Estimates, from a fitted model

Columns: ML-estimated volume per atom [Å³]; ML-estimated highest phonon frequency [cm⁻¹]
Hg0.96Cd0.04Bi8H16C4I14N2: 25, 2119
LaCl3O9: 15.0, 1090
Cs2SbCl3H2: 30, 1590
Ag2Hg7As8I6: 29, 247
Y2Hf: 29, 140
Rb2ZrSbBr3Cl6: 32, 333
Ti5H8Cl4: 11.3, 1524
Na3V5O14: 12.6, 981
Rb3Dy2Br9: 35, 194
VIn3: 21, 217
Cs3Ta2HLiS13: 26, 869
KRuCl6: 26, 379
Pr2InSi2: 24, 327
MnH3NO5: 9.8, 3196
HoIr2Mg20: 22, 311
K4Ta6O17: 14.1, 918